Estimates, from a fitted model

# ML-estimated band gap E_g [eV]; ML-estimated highest phonon frequency [cm⁻¹]
Ga4Ag2Te7, 1.2 210
Ca0.8Sr0.2Al4O7, 6.5 930
Pr2FeRhO6, 1.4 660
tetragonal CaHI0.3Br0.7 (P4/nmm, No. 129), 4.8 920
K9La3Mn2F26, 4.0 560
Cu2.06Mn0.0102Zn1.0098Ge0.57Si0.41Se4, 1.6 390
RbTbP2S6, 3.0 590
Rb3Si(NO3)F6, 4.8 1400